Machine-learning estimates (not first-principles results).

CuNaS$_2$ (space group #58), Na_S + S_Na antisite pair, charge: 0; ML-r2SCAN+rVV10; defect formation energy E$_{form}$ of a closely spaced antisite pair 2.79 eV
amorphous Ti71Ba29 oxynitride with 35% N; ML-r2SCAN+rVV10 (remark: a learned potential made the glass); energy of formation from the elements -2.70 eV/atom